hexagonal KBC8 [#189] by ML-r2SCAN => energy of formation -0.08 eV/atom